Estimates only: a machine-learned model predicted what each named method would give, and no value below is a calculation or measurement. Some random noise has been added.

Note that the ML-HSE06 binding energy (positive if they attract) (between neutral defects) for a vacancy of S next to Al on Zn's site in zinc-blende ZnS (F-43m) is 1.2 eV.
With exchange and correlation described by ML-r2SCAN+rVV10, the work of separation (relaxed separated slabs minus the joined interface, per unit area, with the impurity on its preferred side) for Pt(111) deposited over 8.4 atoms of Ti per square nanometre on ZrO$_{2}$(001) (baddeleyite type) (remark: this method failed a lab check: a work of adhesion's change between two substrates) is 2.0 J/m2.
For a system consisting of interstitial Ru where La (fcc) meets Ge(111) (remark: an idealized interface), the ML-r2SCAN interface segregation energy (referenced to the dopant inside the semiconductor, negative if the best interface site attracts it) is -2.70 eV.
Within ML-HSE06, the binding energy (positive if they attract) (between neutral defects) for the barium-gallium pair (BaSi–GaSi) in diamond cubic Si (Fd-3m, No. 227) comes to 1.0 eV.
Property: relaxed work of adhesion; system: the interface between Cu(111) and Ta-ended TaN(0001) (tungsten carbide type) containing 1.2e15 Zr atoms per square centimetre (remark: not checked against measurements); ML-r2SCAN value: 3.2 J/m2.
The table lists the ML-r2SCAN interfacial work of separation (both surfaces relaxed, impurity retained by the one that binds it more strongly) for Ir(111) on ruthenium diboride-type RuB$_{2}$(110) with an amount of F equivalent to 0.45 ML trapped beneath the film (remark: not checked against measurements) as 0.03 J/m2.
Result for vanadium at the aluminum position next to the aluminum self-interstitial in corundum (alumina), ML-HSE06 level, E_b for neutral defects (positive means attraction): 2.52 eV.
In the case of the Sc–Bi complex (Sc_i–Bi_Zn) in zinc-blende ZnSe, the pair binding energy (neutral defects, positive = bound) from ML-HSE06 is about 1.3 eV.
Going by ML-HSE06, the binding energy (positive if they attract) (between neutral defects) for Y on Ge's site next to interstitial Nb in zinc-blende SiGe (F-43m, an ordered alloy) should be 2.2 eV.
The table lists the ML-HSE06 complex binding energy (sum of the two neutral formation energies minus that of the neutral pair) for monolayer WS$_{2}$ containing one O atom in place of a host S atom and an extra Cr atom on the monolayer as nearest neighbours as 1.4 eV.
If you need the binding energy (positive if they attract) (between neutral defects) for a Pd–F defect pair (Pd(Zn)–Fᵢ) in ZnTe (zinc telluride), ML-HSE06 gives 2.1 eV.
System: the Zr-Te pair (Zr(Ge)–Te(Ge)) in diamond-cubic germanium; functional: ML-HSE06; association energy (neutral defects, positive = bound): 1.3 eV.
ML-r2SCAN predicts the interfacial segregation energy (energy at the preferred interface site, taking the semiconductor interior as zero) for the Li interstitial located at the Si(111)/RhGa boundary (remark: an idealized interface) to be about -1.2 eV.
Based on ML-HSE06, the binding energy for neutral pair from neutral constituents (energy cost of separating the pair) for the (Scᵢ–Ag_La) defect complex in hexagonal lanthanum(III) oxide is estimated at 6.2 eV.
Within the ML-r2SCAN approximation, the relaxed work of separation for the Ir(111)/V-ended aluminium diboride-type VB$_{2}$(0001) boundary decorated with 13.0 atoms/nm² of Zr (remark: not checked against measurements) takes the value 4.49 J/m2.
